According to ML-r²SCAN, La2AgO5 (C2) has a m_e* of 2.9 m₀.
According to ML-r²SCAN, BiGaO6W (P2/c) has a m_e* of 1.18 m₀.
According to ML-r2SCAN+rVV10, SbCBrO3F6 (P-1) has a m_e* of 11.3 m₀.
According to ML-r2SCAN+rVV10, Cl48K7Na3ScV7 (P-3m1) has a m_e* of 6.7 m₀.
According to ML-r2SCAN+U, CoIrO6Y2 (P21/c) has a m_e* of 6.6 m₀.
According to ML-r²SCAN, F5RhSr (C2/c) has a m_e* of 2.00 m₀.
According to ML-r2SCAN+U, HKMoO4 (P21/c) has a m_e* of 8.3 m₀.
According to ML-r2SCAN+rVV10, Ba2OsO2Cl4 (I4/mmm) has a m_e* of 5.5 m₀.
At the ML-r2SCAN+U+rVV10 level, RbMnTl2Br5 (Cc) shows a m_e* of 1.04 m₀.
According to ML-r2SCAN+rVV10, Br9Rb3Sb2 (P-3m1) has a m_e* of 0.43 m₀.
At the ML-r2SCAN+U level, CrMg3O36V16 (P1) shows a m_e* of 10.1 m₀.
According to ML-r²SCAN, As7H7Mg4O42Zn17 (P-1) has a m_e* of 0.40 m₀.
At the ML-r²SCAN level, B2BaO6Zr (R-3c) shows a m_e* of 1.66 m₀.
At the ML-r2SCAN+rVV10 level, C4F16N2P2Te6 (P-1) shows a m_e* of 2.14 m₀.
According to ML-r2SCAN+rVV10, BaO8P2Zr (C2/m) has a m_e* of 1.73 m₀.
According to ML-r²SCAN, F8GeSe2 (P-31m) has a m_e* of 1.40 m₀.